Estimated by a model fitted to DFT

- polar orthorhombic HfO2, Lu on Hf's site next to N on O's site: ML-estimated HSE06 (remark: shallow levels aren't counted) -1/-2 level relative to the VBM 2.2 eV
- 4H-SiC, Ca_C substitution next to a H_i interstitial: estimated HSE06 binding energy (attraction positive) for Ca_C(-1) + H_i(+1) → Ca_C–H_i(0) 2.29 eV
- silicon, nearest-neighbour configuration of an interstitial Ni atom and the S_Si substitutional defect: ML-HSE06 binding energy at E_F = the valence band's top 0.05 eV